Estimates, from a fitted model

# ML-estimated ΔH_f [eV/atom]; ML-estimated Debye temperature θ_D [K]; ML-estimated thermal conductivity [W/(m K)]; ML-estimated Young modulus [GPa]; ML-estimated volume per atom [Å³ per atom]
KNa2PO4 -2.52, 430, 1.6, 61, 13.65
TiAu5 -0.20, 190, 21, 117, 16.69
Sr3CW2SnO12 -2.55, 340, 1.5, 100, 13.65
RuPb0.99Mn0.01O3 -1.18, 330, 3.6, 148, 12.29
Sn2Se -0.29, 190, 2.4, 45.5, 27.3
Ni0.04Ga17Fe4Pt0.96 (R3m) -0.24, 340, 5.0, 151, 16.01
DyOF -4.22, 400, 5.1, 188, 13.18
Sb3Pd2 -0.42, 220, 19, 96, 21.5
PrBa -0.04, 130, 10, 22.7, 47.5
Ba0.6Sr0.4CoO3 -2.02, 370, 2.6, 135, 12.66
Co51P14 (P6/m) -0.31, 400, 3.9, 201, 11.08
TiNi4 -0.34, 430, 27, 231, 11.59
Cu5Te3 -0.15, 220, 9, 62, 19.52
VSe0.1S0.943 -1.14, 460, 4.6, 171, 14.62
MgH4S2F2 -1.29, 320, 2.2, 28.8, 13.52
RbBi4Te6 -0.33, 150, 0.74, 40.6, 35.5